Machine-learning estimates, not calculations

- trigonal zirconium ditelluride (0001)/orthorhombic tin monosulfide (100) interface: ML-predicted r²SCAN+rVV10 (remark: this method failed a lab check: work of separation) work of separation 0.34 J m-2
- tetragonal CsAgO(110)/orthorhombic LiC(101) interface: ML-predicted r²SCAN+rVV10 work of separation 0.72 J m-2
- fcc silver(111)/rhombohedral ferric oxide (0001) interface: ML-predicted r²SCAN+rVV10 (remark: this method failed a lab check: work of separation) work of separation 1.47 J m-2
- tetragonal SrGa4(101)/tetragonal Pd4Se(100) interface: ML-predicted r²SCAN+rVV10 work of separation 3.48 J m-2
- hexagonal tantalum diboride (10-12)/rutile ruthenium dioxide (100) interface: ML-predicted r²SCAN+rVV10 work of separation 3.79 J m-2
- hexagonal La10Si8O3(10-10)/tantalum nitride (10-10) (P-62m) interface: ML-predicted r²SCAN+rVV10 work of separation 2.83 J m-2
- cubic iron(110)/monoclinic bismuth vanadate (010) interface: ML-predicted r²SCAN+rVV10 (remark: this method failed a lab check: work of separation) work of separation 1.84 J m-2
- cubic Sc4C3(100)/orthorhombic Ag2BaSnS4(001) interface: ML-predicted r²SCAN+rVV10 work of separation 2.36 J m-2
- hafnium oxide (010) (Pbca)/monoclinic hafnium trisulfide (001) interface: ML-predicted r²SCAN+rVV10 work of separation 0.28 J m-2
- hexagonal BaAg5(10-10)/rhombohedral sodium nitrate (11-20) interface: ML-predicted r²SCAN+rVV10 (remark: this method failed a lab check: work of separation) work of separation 0.92 J m-2
- cubic trivanadium silicide (100)/cubic scandium trialuminide (100) interface: ML-predicted r²SCAN+rVV10 work of separation 3.46 J m-2
- cubic potassium bromide (110)/orthorhombic aluminum tantalate (010) interface: ML-predicted r²SCAN+rVV10 work of separation 0.53 J m-2
- titanium disilicide (021) (Cmcm)/rhombohedral indium monoselenide (0001) interface: ML-predicted r²SCAN+rVV10 (remark: this method failed a lab check: work of separation) work of separation 0.27 J m-2
- R-3m Sb(01-15) on Cmcm TaB(010): ML-predicted r²SCAN+rVV10 work of separation 3.17 J m-2
- bcc niobium(110)/antifluorite magnesium silicide (110) interface: ML-predicted r²SCAN+rVV10 (remark: this method failed a lab check: work of separation) work of separation 2.99 J m-2
- monoclinic Pt5Se4(001)/cubic cobalt aluminide (110) interface: ML-predicted r²SCAN+rVV10 work of separation 2.12 J m-2